Machine-learning estimates, not calculations

We ran surrogate r2SCAN+rVV10 on hexagonal Mo2GaC(0001) on an orthorhombic YAlO3(110) substrate (remark: this method failed a lab check: work of separation) and found that its work of interfacial separation is 1.8 J/m2.